Surrogate-model predictions

## Ir (111) [Fm-3m] grown on SiO2 (10-10) [P3221]
ML-estimated r2SCAN+rVV10 results
remark: this method failed a lab check: work of separation
work of separation (WoS): 2.7 J/m²

## Cmcm TiSi2(021) on P63/mmc CaIn2P2(10-10)
ML-estimated r2SCAN+rVV10 results
remark: this method failed a lab check: work of separation
work of separation (WoS): 1 J/m²

## Ni2In3 (01-11) [P-3m1] grown on PbBrF (001) [P4/nmm]
ML-estimated r2SCAN+rVV10 results
remark: this method failed a lab check: work of separation
work of separation (WoS): 0.3 J/m²

## I4/mmm In(001) on P4/mmm MnPt(101)
ML-estimated r2SCAN+rVV10 results
work of separation (WoS): 2.1 J/m²

## Pm-3m Ti3AlN(111) on P-3m1 Tm2O2S(0001)
ML-estimated r2SCAN+rVV10 results
remark: this method failed a lab check: work of separation
work of separation (WoS): 2.6 J/m²

## Co (0001) coating on LiTaO3 (11−20) (lithium niobate type)
ML-estimated r2SCAN+rVV10 results
remark: this method failed a lab check: a work of adhesion's change between two substrates
interfacial cleavage energy: 1.6 J/m²

## Ni5Ge3 (100) [C2] grown on La (0001) [P63/mmc]
ML-estimated r2SCAN+rVV10 results
work of separation (WoS): 3.2 J/m²

## Cr3C2 (001) [Pnma] grown on Na3OCl (100) [Pm-3m]
ML-estimated r2SCAN+rVV10 results
remark: this method failed a lab check: work of separation
work of separation (WoS): 1.7 J/m²

## TiTc (110) [Pm-3m] grown on Ti2InN (0001) [P63/mmc]
ML-estimated r2SCAN+rVV10 results
work of separation (WoS): 4.9 J/m²

## Fd-3m NdPt2(110) on Cmcm YGe(010)
ML-estimated r2SCAN+rVV10 results
work of separation (WoS): 2.9 J/m²

## Pm-3m MgAu(110) on P4/mmm CuAu(001)
ML-estimated r2SCAN+rVV10 results
work of separation (WoS): 2.6 J/m²

## YSi (010) [Cmcm] grown on GaP (111)B [F-43m]
ML-estimated r2SCAN+rVV10 results
remark: this method failed a lab check: work of separation
work of separation (WoS): 2 J/m²

## WN (10-10) [P-6m2] grown on As2O5 (100) [P212121]
ML-estimated r2SCAN+rVV10 results
remark: this method failed a lab check: work of separation
work of separation (WoS): 2.1 J/m²

## BaTiO3 (100) [P4mm] grown on ZnGa2Te4 (100) [I-4]
ML-estimated r2SCAN+rVV10 results
work of separation (WoS): 0.4 J/m²

## W (111) [Im-3m] grown on Al (110) [Fm-3m]
ML-estimated r2SCAN+rVV10 results
work of separation (WoS): 4.7 J/m²

## MgCl2 (0001) [P-3m1] grown on CdSe (100) [F-43m]
ML-estimated r2SCAN+rVV10 results
work of separation (WoS): 0.2 J/m²